Task: estimate the ML-r2SCAN+rVV10 with HSE06 band edges result for the monolayer phosphorene/Td-MoTe$_{2}$ interface (remark: this method failed a lab check).
Answer: Schottky barrier height for electrons 0.9 eV

Task: estimate the ML-r2SCAN+rVV10 with HSE06 band edges result for the monolayer ZrNCl/CoSi$_{2}$(110) interface (remark: this method failed a lab check).
Answer: Schottky barrier height for electrons 0.3 eV

Task: estimate the ML-r2SCAN+rVV10 with HSE06 band edges result for the monolayer HfSe$_{2}$/Ru(10$\bar{1}$0) interface (remark: this method failed a lab check).
Answer: Schottky barrier height for electrons 0.3 eV

Q: What does ML-r2SCAN+rVV10 with HSE06 band edges give for the monolayer MoSi$_{2}$N$_{4}$/Pb(110) interface (remark: this method failed a lab check)?
A: The Schottky barrier height for electrons is 0.1 eV.

Q: What does ML-r2SCAN+rVV10 with HSE06 band edges give for monolayer BiOCl on TiS2 (remark: this method failed a lab check)?
A: The Schottky barrier height for electrons is 1.3 eV.

Q: What does ML-r2SCAN+rVV10 with HSE06 band edges give for monolayer ZrNCl on ZrSiSe (remark: this method failed a lab check)?
A: The Schottky barrier height for electrons is 0.4 eV.

Q: What does ML-r2SCAN+rVV10 with HSE06 band edges give for the monolayer SnS$_{2}$/Cd(0001) interface (remark: this method failed a lab check)?
A: The Schottky barrier height for electrons is 0.1 eV.

Task: estimate the ML-r2SCAN+rVV10 with HSE06 band edges result for the monolayer HfSe$_{2}$/Al(110) interface (remark: this method failed a lab check).
Answer: Schottky barrier height for electrons 0.2 eV

Q: What does ML-r2SCAN+rVV10 with HSE06 band edges give for the monolayer ZrNCl/In(001) interface (remark: this method failed a lab check)?
A: The Schottky barrier height for electrons is 0.2 eV.

Q: What does ML-r2SCAN+rVV10 with HSE06 band edges give for the monolayer PdS$_{2}$/TiTe$_{2}$ interface (remark: this method failed a lab check)?
A: The Schottky barrier height for electrons is 1.0 eV.

Task: estimate the ML-r2SCAN+rVV10 with HSE06 band edges result for the monolayer h-BN/Nb(110) interface (remark: this method failed a lab check).
Answer: Schottky barrier height for electrons 1.9 eV

Task: estimate the ML-r2SCAN+rVV10 with HSE06 band edges result for the monolayer ZrSe$_{3}$/graphite interface (remark: this method failed a lab check).
Answer: Schottky barrier height for electrons 0.4 eV